{"formula": "W3Ta gate electrode on a-ZrO2, interfacial oxygen 7 nm⁻²", "xc": "ML-r2SCAN", "remark": "a learned potential made the glass", "unrelaxed work of separation [J/m²]": 3.10}
{"formula": "GaY gate electrode on a-SiO2", "xc": "ML-r2SCAN", "remark": "a learned potential made the glass", "unrelaxed work of separation [J/m²]": 2.21}
{"formula": "SrNi on amorphous HfO2", "xc": "ML-r2SCAN", "remark": "a learned potential made the glass", "unrelaxed work of separation [J/m²]": 2.33}
{"formula": "largely disordered LuZn on amorphous Al2O3 with 7 O/nm² between them", "xc": "ML-r2SCAN", "remark": "a learned potential made the glass", "unrelaxed work of separation [J/m²]": 3.57}
{"formula": "Sc3Mg gate electrode on a-ZrO2, interfacial oxygen 2 nm⁻²", "xc": "ML-r2SCAN", "remark": "a learned potential made the glass", "unrelaxed work of separation [J/m²]": 4.58}
{"formula": "Be3Co on amorphous Al2O3 with 4.5 O/nm² between them", "xc": "ML-r2SCAN", "remark": "a learned potential made the glass", "unrelaxed work of separation [J/m²]": 3.00}
{"formula": "In3W gate electrode on a-Al2O3", "xc": "ML-r2SCAN", "remark": "a learned potential made the glass", "unrelaxed work of separation [J/m²]": 0.47}
{"formula": "BeTa on amorphous SiO2", "xc": "ML-r2SCAN", "remark": "a learned potential made the glass", "unrelaxed work of separation [J/m²]": 2.29}
{"formula": "crystalline Ti3Ta gate electrode on a-Al2O3, interfacial oxygen 7 nm⁻²", "xc": "ML-r2SCAN", "remark": "a learned potential made the glass", "unrelaxed work of separation [J/m²]": 2.33}
{"formula": "MoRe gate electrode on a-SiO2", "xc": "ML-r2SCAN", "remark": "a learned potential made the glass", "unrelaxed work of separation [J/m²]": 1.76}
{"formula": "Zr3Be gate electrode on a-HfO2", "xc": "ML-r2SCAN", "remark": "a learned potential made the glass", "unrelaxed work of separation [J/m²]": 3.67}
{"formula": "Be3Ti gate electrode on a-SiO2", "xc": "ML-r2SCAN", "remark": "a learned potential made the glass", "unrelaxed work of separation [J/m²]": 2.53}
{"formula": "Hf3Bi gate electrode on a-HfO2", "xc": "ML-r2SCAN", "remark": "a learned potential made the glass", "unrelaxed work of separation [J/m²]": 2.29}
{"formula": "In3Ta on amorphous Al2O3", "xc": "ML-r2SCAN", "remark": "a learned potential made the glass", "unrelaxed work of separation [J/m²]": 0.51}
{"formula": "NbZr gate electrode on a-Al2O3, interfacial oxygen 7 nm⁻²", "xc": "ML-r2SCAN", "remark": "a learned potential made the glass", "unrelaxed work of separation [J/m²]": 2.47}
{"formula": "WV on amorphous HfO2 with 2 O/nm² between them", "xc": "ML-r2SCAN", "remark": "a learned potential made the glass", "unrelaxed work of separation [J/m²]": 3.27}
{"formula": "largely disordered PtOs gate electrode on a-HfO2", "xc": "ML-r2SCAN", "remark": "a learned potential made the glass", "unrelaxed work of separation [J/m²]": 1.81}
{"formula": "Zr3Ni gate electrode on a-HfSiO4", "xc": "ML-r2SCAN", "remark": "a learned potential made the glass", "unrelaxed work of separation [J/m²]": 2.72}
{"formula": "InAg gate electrode on a-HfSiO4", "xc": "ML-r2SCAN", "remark": "a learned potential made the glass", "unrelaxed work of separation [J/m²]": 0.22}
{"formula": "TaMo on amorphous HfO2", "xc": "ML-r2SCAN", "remark": "a learned potential made the glass", "unrelaxed work of separation [J/m²]": 3.02}
{"formula": "PtTa gate electrode on a-Al2O3", "xc": "ML-r2SCAN", "remark": "a learned potential made the glass", "unrelaxed work of separation [J/m²]": 2.43}
{"formula": "crystalline Ta3NbN4 gate electrode on a-HfO2, interfacial oxygen 7 nm⁻²", "xc": "ML-r2SCAN", "remark": "a learned potential made the glass", "unrelaxed work of separation [J/m²]": 4.40}
{"formula": "Al gate electrode on a-ZrO2", "xc": "ML-r2SCAN", "remark": "a learned potential made the glass", "unrelaxed work of separation [J/m²]": 2.11}
{"formula": "largely disordered LuY gate electrode on a-Al2O3", "xc": "ML-r2SCAN", "remark": "a learned potential made the glass", "unrelaxed work of separation [J/m²]": 4.76}
{"formula": "crystalline Mo3AlC4 gate electrode on a-ZrO2", "xc": "ML-r2SCAN", "remark": "a learned potential made the glass", "unrelaxed work of separation [J/m²]": 2.30}
{"formula": "crystalline Ti3Cd gate electrode on a-SiO2", "xc": "ML-r2SCAN", "remark": "a learned potential made the glass", "unrelaxed work of separation [J/m²]": 2.44}
{"formula": "MgRu gate electrode on a-ZrO2", "xc": "ML-r2SCAN", "remark": "a learned potential made the glass", "unrelaxed work of separation [J/m²]": 2.26}
{"formula": "crystalline Nb3YN4 gate electrode on a-ZrO2", "xc": "ML-r2SCAN", "remark": "a learned potential made the glass", "unrelaxed work of separation [J/m²]": 2.32}
{"formula": "Lu3Sr gate electrode on a-Al2O3", "xc": "ML-r2SCAN", "remark": "a learned potential made the glass", "unrelaxed work of separation [J/m²]": 3.38}
{"formula": "largely disordered Y3Sr on amorphous HfO2 with 4.5 O/nm² between them", "xc": "ML-r2SCAN", "remark": "a learned potential made the glass", "unrelaxed work of separation [J/m²]": 3.87}
{"formula": "largely disordered AuRu gate electrode on a-SiO2", "xc": "ML-r2SCAN", "remark": "a learned potential made the glass", "unrelaxed work of separation [J/m²]": 0.27}
{"formula": "crystalline Ta3NbC4 on amorphous ZrO2", "xc": "ML-r2SCAN", "remark": "a learned potential made the glass", "unrelaxed work of separation [J/m²]": 2.01}